ML-r2SCAN meta-GGA predicts that ZrZn2 on AlP(001) has an energy per unit interface area of 0.35 J/m².
ML-r2SCAN meta-GGA gives a LaRu2 contact on CdZnTe2 (001) an energy per unit interface area of -1.10 J/m².
ML-r2SCAN meta-GGA gives Pt2Si on AlP(001) an energy per unit interface area of 0.71 J/m².
ML-r2SCAN meta-GGA gives an ErSb contact on GaN (10-10) an energy per unit interface area of 0.66 J/m².
ML-r2SCAN meta-GGA gives a V3Rh contact on BeTe (110) an energy per unit interface area of 1.32 J/m².
ML-r2SCAN meta-GGA gives an AuAl2 contact on Ge (001) an energy per unit interface area of 0.94 J/m².
ML-r2SCAN meta-GGA gives a WC contact on CdSe (000-1) an energy per unit interface area of 2.15 J/m².
ML-r2SCAN meta-GGA predicts that an ErPt2 contact on GaAs (001) has an energy per unit interface area of 0.44 J/m².
ML-r2SCAN meta-GGA gives a W2B contact on In2AsP (110) an energy per unit interface area of 1.87 J/m².
ML-r2SCAN meta-GGA predicts that an YGe contact on Ga2AsSb (001) has an energy per unit interface area of -0.28 J/m².
ML-r2SCAN meta-GGA predicts that a MoNi3 contact on diamond (110) has an energy per unit interface area of 3.81 J/m².
ML-r2SCAN meta-GGA gives a Sc3In contact on GaN (10-10) an energy per unit interface area of -2.65 J/m².
ML-r2SCAN meta-GGA predicts that a Lu contact on 6H-SiC (0001) has an energy per unit interface area of 0.44 J/m².
ML-r2SCAN meta-GGA gives a RhSi contact on GaAs (110) an energy per unit interface area of 1.26 J/m².
ML-r2SCAN meta-GGA predicts that a LaRu2 contact on Ge (111) has an energy per unit interface area of -1.34 J/m².
ML-r2SCAN meta-GGA gives a WIr3 contact on CdTe (001) an energy per unit interface area of 1.59 J/m².